Surrogate-model predictions

polar orthorhombic hafnia [No. 29], Fe–P complex (Feᵢ–P_Hf) by ML-estimated HSE06 hybrid DFT (remark: shallow levels aren't counted) → (+4/+3) transition level above the valence band 1.59 eV
α-aluminum oxide, vacancy–Sr complex (V_Al–Sr_Al) by ML-predicted HSE06 hybrid DFT → E_bind for (Sr_Al–V_Al)⁻³ from Sr_Al⁻¹ + V_Al⁻² (energy cost of separating the pair) 0.51 eV
4H-silicon carbide, Mg–Ga complex (Mg_C–Ga_C) by estimated HSE06 hybrid DFT → E_bind for (Ga_C–Mg_C)⁺² from Ga_C⁰ + Mg_C⁺² (energy cost of separating the pair) 1.37 eV